Task: estimate the ML-r2SCAN result for tetragonal MnCu2GeSe4 (No. 82).
Answer: polaron-renormalized electron effective mass 0.121 m_e

Q: What does ML-r2SCAN+rVV10 and r2SCAN give for WMoSeS3 (P3m1)?
A: The polaron-renormalized electron effective mass is 0.55 m_e.

Task: estimate the ML-r2SCAN result for Na3Li3Co2H12 (C2/m).
Answer: polaron-renormalized electron effective mass 2.12 m_e

Task: estimate the ML-r2SCAN+rVV10 and r2SCAN result for monoclinic gallium aluminum selenide (Ga3AlSe6) (No. 12).
Answer: polaron-renormalized electron effective mass 0.286 m_e

Task: estimate the ML-r2SCAN+rVV10 and r2SCAN result for monoclinic YSbS4 (No. 12).
Answer: polaron-renormalized electron effective mass 0.52 m_e

Q: What does ML-r2SCAN give for cubic gallium tin oxide (Ga12SnO20) (No. 197)?
A: The polaron-renormalized electron effective mass is 0.335 m_e.

Task: estimate the ML-r2SCAN result for monoclinic Cd2Sb2S7 (No. 5).
Answer: polaron-renormalized electron effective mass 0.56 m_e

Task: estimate the ML-r2SCAN+rVV10 and r2SCAN result for monoclinic AgAsTeS (No. 9).
Answer: polaron-renormalized electron effective mass 0.257 m_e